Zr<sub>21</sub>Si<sub>12.3</sub>O<sub>66.7</sub> glass / ML-r2SCAN+rVV10 (remark: a learned potential made the glass) / formation energy per atom (E<sub>form</sub>) -3.37 eV/atom
Al<sub>47.7</sub>Zr<sub>1.5</sub>O<sub>3.6</sub>N<sub>47.3</sub> glass / ML-r2SCAN+rVV10 (remark: a learned potential made the glass) / formation energy per atom (E<sub>form</sub>) -1.48 eV/atom